Surrogate-model predictions

Within estimated HSE06, the N_O-Na_i complex in monoclinic HfO2 (space group P21/c) is found to have a pair binding energy (N_O(+2) + Na_i(+1) → N_O–Na_i(+3)) of -0.39 eV.

Within ML-estimated HSE06, the Sc_Si-O_i complex in 4H-SiC is found to have a fixed-charge binding energy for Sc_Si(-1) + O_i(0) → Sc_Si–O_i(-1) of 0.73 eV.

Within ML-predicted HSE06, palladium replacing a silicon atom beside substitutional oxygen on the silicon sublattice in Si-I (remark: shallow levels aren't counted) is found to have a +1/0 thermodynamic level below the CBM of 0.7 eV.

K at an interstitial site with a single H interstitial as its nearest neighbour in wurtzite GaN was studied in ML-estimated HSE06, where its binding energy, neutral complex from neutral partners equals 1.66 eV.